Surrogate-model predictions

At the ML-predicted r²SCAN+rVV10 level, Im-3m Ir3Ge7(110) on Pm-3m CsPbBr3(110) (remark: this method failed a lab check: work of separation) shows an ideal work of separation of 0.85 J/m^2.
According to ML-predicted r²SCAN+rVV10, TaTe$_4$ (100) covered by ZrC (100) has an ideal work of separation of 0.84 J/m^2.
At the ML-predicted r²SCAN+rVV10 level, Pt(001) on ThO2(111) (fluorite structure) (remark: this method failed a lab check: a work of adhesion's change between two substrates) shows an ideal work of separation of 1.49 J/m^2.
According to ML-predicted r²SCAN+rVV10, MgTiO$_3$ (01$\bar{1}$2) covered by rhombohedral LaAlO$_3$ (10$\bar{1}$4) has an ideal work of separation of 1.4 J/m^2.
At the ML-predicted r²SCAN+rVV10 level, AgI (110) covered by ThNi$_2$ (10$\bar{1}$0) (remark: this method failed a lab check: work of separation) shows an ideal work of separation of 1.67 J/m^2.
According to ML-predicted r²SCAN+rVV10, MgAl$_2$O$_4$ (110) covered by InGaP$_2$ (112) [zincblende (110)] has an ideal work of separation of 1.2 J/m^2.
According to ML-predicted r²SCAN+rVV10, Sn (100) covered by YPd$_3$ (111) has an ideal work of separation of 2.28 J/m^2.
At the ML-predicted r²SCAN+rVV10 level, Pm-3m MgAg(111) on Fm-3m AgBr(100) (remark: this method failed a lab check: work of separation) shows an ideal work of separation of 1.49 J/m^2.
According to ML-predicted r²SCAN+rVV10, I-42d AgAlSe2(101) on Pm-3m BaSnO3(110) has an ideal work of separation of 1.58 J/m^2.
According to ML-predicted r²SCAN+rVV10, I4/mmm Na2HgO2(001) on F-43m ScPdSb(100) has an ideal work of separation of 0.62 J/m^2.
According to ML-predicted r²SCAN+rVV10, Nb$_2$O$_5$ (001) covered by AlN (10$\bar{1}$0) has an ideal work of separation of 1.1 J/m^2.
According to ML-predicted r²SCAN+rVV10, YCu$_5$ (0001) covered by Ni$_2$Si (100) has an ideal work of separation of 3.36 J/m^2.
According to ML-predicted r²SCAN+rVV10, Ba$_3$TiS$_5$ (001) covered by SnSe (010) [Cmcm] has an ideal work of separation of 0.59 J/m^2.
At the ML-predicted r²SCAN+rVV10 level, a film of Tl (0001) on baddeleyite-type ZrO$_2$ (001) (remark: this method failed a lab check: a work of adhesion's change between two substrates) shows an ideal work of separation of 0.49 J/m^2.
At the ML-predicted r²SCAN+rVV10 level, Pnnm PtO2(100) on P42/mnm MgH2(110) shows an ideal work of separation of 3.35 J/m^2.
According to ML-predicted r²SCAN+rVV10, GdAlO$_3$ (100) covered by Hf$_3$Ge$_2$ (110) (remark: this method failed a lab check: work of separation) has an ideal work of separation of 2.66 J/m^2.